Estimates, from a fitted model

Actually the ML-estimated bulk modulus of AlF3MgO is 132 GPa.
Actually the ML-estimated bulk modulus of CeZr6 is 68 GPa.
Actually the ML-estimated bulk modulus of NiN2 is 201 GPa.
Actually the ML-estimated bulk modulus of YbTa4S8 is 74 GPa.
Actually the ML-estimated bulk modulus of CaPbO2 is 94 GPa.
Actually the ML-estimated bulk modulus of ScB4PH20 is 10.0 GPa.
Actually the ML-estimated bulk modulus of BeBi2FeS5 is 49.3 GPa.
Actually the ML-estimated bulk modulus of LuBiO3 is 87 GPa.